crystal; space group; case; functional; defect formation energy [eV]
TiPt5Si; I4/mmm; V(Si)^{×}, Si-rich growth conditions; ML-DFT (r2SCAN); 2.83
ScLa3Al4O12; P4/mmm; V(O)^{×}, O-rich growth conditions; ML-DFT (r2SCAN); 6.65